Inset: Sn0.12Ge0.88Se; ML-estimated bandgap = 1.86 eV.
CsY2Tl3Se5 — ML-estimated band gap energy: 2.42 electron volts
Update: Ca3P3BrO10 ML-estimated band gap is 7.14 eV.
In addition, the ML-estimated band gap of monoclinic SrHfTl2Te4 (C2/c, #15) is 1.02 eV.
ML-estimated band gap [Cs0.0375InCu0.7125Ag0.2Te2] = 1.27 eV
RbZn4In5Te12 has an ML-estimated energy gap of approximately 1.5 eV.
Ho1.4Sc0.6SI2O11 (ML-estimated forbidden gap: 4.80 electronvolts)
Panel (b): Cs0.89Rb0.11SnI3, room-temperature ML-estimated energy gap 1.2 electron volts.
Hi all, just a reminder that the ML-estimated band gap E_g of ZnIn2S2.4Te1.6 is 2.1 eV.
It is well established that the ML-estimated forbidden gap of NbS5 is 0.35 electron volts.
Q: What is the ML-estimated band gap of Yb3S3BO3?
A: 2.26 electronvolts.
Hi all, just a reminder that the ML-estimated energy gap of WO2.34F0.66 is 3.47 eV.
// Te0.85S0.15: ML-estimated band gap is 0.88 electron-volts
Li0.75Na0.25F's ML-estimated forbidden gap is 11.90 eV.
Quick answer: Ag2SnHgS4 has a room-temperature ML-estimated band gap of 1.32 eV.
Here we consider hexagonal Zn0.5Cd0.62Se0.38S0.5 (P63mc, #186), which has an ML-estimated band-gap energy of 2.36 eV.